Estimates, from a fitted model

# ML-estimated band gap energy [eV]; ML-estimated thermal conductivity [W/(m K)]; ML-estimated hardness [GPa]
Ba2Se2SiTe2: 2.13 0.75 1.94
TlAgSe1.4S0.6: 1.04 0.43 0.77
K3Ag0.75Na0.25Sn3Se8: 1.85 0.57 1.00
Rb3AsNO15: 3.55 0.9 1.02
Mn0.55Zn0.45SiN2: 3.75 11 15.2
C5ClN5Se3: 3.36 2.2 1.39
S3SmYb: 1.77 1.3 3.23
AgBiO8W2: 2.93 1.3 4.05